Machine-learning estimates, not calculations

ML-predicted r2SCAN+rVV10 run on orthorhombic In₄Se₃(010) covered by cubic LiF(100) finished: ideal work of separation (W_sep) = 0.17 J/m²
ML-predicted r2SCAN+rVV10 run on P4/mmm MnIr(110) on Im-3m Nb(100) finished: ideal work of separation (W_sep) = 4.35 J/m²
ML-predicted r2SCAN+rVV10 run on monoclinic MoTe₂(001) covered by hexagonal Ti₂InN(0001) finished: ideal work of separation (W_sep) = 2.12 J/m²
ML-predicted r2SCAN+rVV10 run on rhombohedral NiS(022̄1) covered by tetragonal TiAl(101) finished: ideal work of separation (W_sep) = 3.18 J/m²